LuZnPd₂ in P4/nmm by ML-PBEsol + SOC -> phonon-limited resistivity at 300 K 13.3 μΩ cm